Estimates, from a fitted model

Columns: ML-estimated minimum direct gap [eV]; ML-estimated band gap energy [electron volts]; ML-estimated volume per atom [Å³/atom]; ML-estimated formation enthalpy per atom [eV/at.]; ML-estimated bulk modulus K [GPa]
K3Pr3S12Sm4 = 2.70 2.54 26.7 -2.21 47
H1 In1 S1 (Pnma) = 2.67 2.32 20.7 -0.29 16
Co3 Nb1 O4 = 1.68 1.37 10.49 -1.65 180
Sn0.97In0.03S (Pnma) = 1.27 1.09 24.6 -0.52 34
Ge<sub>0.2</sub>Sn<sub>0.8</sub>S = 1.37 1.28 23.9 -0.49 35
La0.51Bi1.49S3 = 1.39 0.96 25.2 -0.84 49
N1 Sb1 Zn3 = 0.76 0.54 16.29 -0.05 80
BaIn2SiSe6 (P1) = 2.67 2.37 27.9 -1.02 35
ordered Cd<sub>0.6</sub>Hg<sub>0.4</sub>S<sub>0.8</sub>Te<sub>0.2</sub> = 1.05 1.10 26.6 -0.49 55
MgMn<sub>0.03</sub>Zn<sub>0.97</sub>Ge<sub>2</sub>P<sub>4</sub> (I-4) = 2.07 1.98 21.0 -0.33 76
LiBH<sub>9</sub>C<sub>2</sub>S = 5.78 5.55 9.70 -0.27 12
O1 Sb1 Tb1 Zn1 = 1.10 1.11 19.63 -1.83 78
Mo1 S4 Si1 = 1.81 1.72 19.85 -0.80 41
O7 Os2 Sr2 = 0.39 0.22 12.95 -2.01 150
Fe2 O12 Te9 = 2.00 2.05 16.76 -1.00 49